compound & symmetry & case & functional & remark & result \\
\hline
Sr2Si2Te2S5 & R3 & - & ML-r2SCAN+rVV10 & - & predicted E$_g$ 1.52 eV \\
Im-3m V (100) deposited on P4/mcc NbTe$_4$ (100) & - & - & ML-r2SCAN+rVV10 & this method failed a lab check & separation work 2.54 J m-2 \\
Cs4Rb2O9 & Pmm2 & (100) surface & ML-DFT (r2SCAN) & - & surface formation energy 0.19 J m-2 \\
FeNbO4 & Pc & at 300 K & ML-r2SCAN+U & - & isotopically pure lattice thermal conductivity 4.9 W m-1 K-1 \\